crystal & symmetry & system & theory & remark & (+/0) thermodynamic transition level above the valence band edge [eV] \\
\hline
MoAlO$_4$ & C2/m & Cl substitutional on O & ML-r²SCAN with HSE06 band edges & further charges may be stable & 1.58 \\
SrSeO$_3$ & P2$_1$/m & Nd substitutional on Sr & ML-DD-RSH-CAM & further charges may be stable; 4f levels left out & 4.75 \\